ML-r²SCAN+rVV10 with HSE06 band edges predicts that a film of Sc5Si3 (10-10) on CaMg2As2 (10-11) (remark: this method failed a lab check) has a Schottky barrier to the conduction band of 0.43 eV.
an ML model of a dielectric-dependent hybrid + spin-orbit coupling gives SrSn0.75Ge0.25O3/LaGa0.25Sc0.75O3 on KTaO3(001) (remark: this method failed a lab check) an E_v(SrSn0.75Ge0.25O3) - E_v(LaGa0.25Sc0.75O3) of -0.55 eV.
ML-r²SCAN gives crystalline IrMo deposited on a-ZrO2 (remark: a learned potential made the glass) an unrelaxed work of adhesion of 2.99 J/m^2.
ML-r²SCAN+rVV10 predicts that In2GaS4 (P321) has a G-modulus of 14.3 GPa.
ML-r²SCAN+rVV10 gives AgGaTe3 (P21/m) an estimated E_gap of 0.00 eV.
ML-r²SCAN predicts that Zn3NiO4 (I-42m) has a total (electronic + ionic) dielectric constant of 9.6.
ML-r²SCAN+U gives V2Fe2Si2Ni2O13 (Pmn2_1) a formation energy of -2.21 eV atom⁻¹.
ML-r²SCAN+rVV10 with HSE06 band edges gives Fm-3m Al(100) on P21/c ZrO2(11-1) (remark: this method failed a lab check) a Schottky barrier to the conduction band of 0.88 eV.